Within ML-r2SCAN meta-GGA, Be₂CaCo₃ [P6/mmm] is found to have a bulk resistivity at room temperature of 17.8 μΩ·cm.
Within ML-DFT (PBEsol), PSn₃Zr₅ [P6₃/mcm] is found to have a bulk resistivity at room temperature of 54 μΩ·cm.
Within ML-r2SCAN meta-GGA, B₂MoTa [I4̄m2] is found to have a bulk resistivity at room temperature of 15.6 μΩ·cm.
CuMg₃Sn [Pmma] was studied in ML-r2SCAN meta-GGA, where its bulk resistivity at room temperature equals 12.6 μΩ·cm.
Within ML-DFT (PBEsol), Ce₃NS₃ [Pnma] is found to have a bulk resistivity at room temperature of 93 μΩ·cm.
Within ML-r2SCAN meta-GGA, Cr₇N₁₆Sr₈W [Cmce] is found to have a bulk resistivity at room temperature of 144 μΩ·cm.
LuPtSn [P6̄2m] was studied in ML-r2SCAN meta-GGA, where its bulk resistivity at room temperature equals 28.6 μΩ·cm.
Within ML-r2SCAN meta-GGA, As₂LaSc [R3̄m] is found to have a bulk resistivity at room temperature of 33.5 μΩ·cm.